Surrogate-model predictions

bixbyite Y2O3, magnesium incorporated on the yttrium sublattice complexed with vanadium in an interstitial position by ML-HSE06 hybrid DFT (remark: shallow levels aren't counted) => (+/2+) defect level above the top of the valence band 2.73 eV